| crystal | space group | theory | remark | result |
|---|---|---|---|---|
| non-crystalline Ti₀.₇₄Si₀.₂₆O₁.₄₀₅N₀.₃₉₆ | - | ML-r2SCAN | a learned potential made the glass | formation energy -2.44 eV/atom |
| Pnma ZrPtGe(001)/Ia3̄ Sc₂O₃(100) junction | - | ML-r2SCAN+rVV10 | this method failed a lab check | work of separation 1.84 J/m² |
| C2H8ClN5O | P-1 | ML-r2SCAN and r2SCAN+rVV10 | - | static dielectric constant 4.53 |
| hexagonal ErHg₂ | P6/mmm, #191 | ML-PBEsol | - | phonon-limited resistivity at 300 K 28.8 μΩ cm |